Within ML-r2SCAN, amorphous Mg14.9Si12.4Y12Ta3.4O39.5N17.8 (remark: a learned potential made the glass) is found to have a formation energy of -2.56 eV atom⁻¹. A Mo substitutional on Ca (Mo_Ca) in tetragonal Ca1 O5 Sr4 (No. 87) was studied in ML-r²SCAN with HSE06 band edges (remark: further charges may be stable), where its (0/+1) thermodynamic transition level above the valence band edge equals 3.80 eV. Within ML-r2SCAN, rhombohedral Mg1 Te6 Th1 Y2 (No. 146) is found to have a formation energy per atom of -1.44 eV atom⁻¹. Within ML-r2SCAN, rhombohedral HoEr2H9C9O18 (No. 160) is found to have a static relative permittivity of 7.0. Within ML-r²SCAN+rVV10 with HSE06 band edges, a missing Ag atom (v_Ag) in rhombohedral Ag1 S2 Sm1 (No. 166) (remark: further charges may be stable; 4f levels left out) is found to have an acceptor ionization energy (−1/0) of 0.06 eV. Within ML-r²SCAN+rVV10 with HSE06 band edges, Co on Sb's site in CaZn2Sb2 (P-3m1) (remark: further charges may be stable) is found to have an acceptor ionization energy (−1/0) of 0.06 eV. Within an ML model of the study of adsorption in HSE06 (starting from r²SCAN's structures), orthorhombic GdNiO3 (121) is found to have an O adsorption energy (HSE06) of 2.52 eV. trigonal Al1 Ga1 O6 Te1 (No. 163) was studied in ML-r²SCAN+U, where its modulus of rigidity equals 123 GPa. trigonal C1 Cr3 Lu1 N1 (No. 164) was studied in ML-r2SCAN, where its estimated VBM–CBM gap equals 0.00 eV. triclinic C36H38 (011) (No. 2) was studied in ML-r²SCAN+rVV10, where its surface energy equals 0.10 J/m^2. amorphous Zr37Y31Hf17Ti15 oxide was studied in ML-r²SCAN with HSE06's shift (remark: a learned potential made the glass; this method failed a lab check), where its estimated Tauc gap energy E_T equals 4.53 eV. Within ML-r2SCAN, a dilute Ag solute in Cu (Fm-3m) is found to have a heat of solution with respect to the pure elemental solute of 0.61 eV.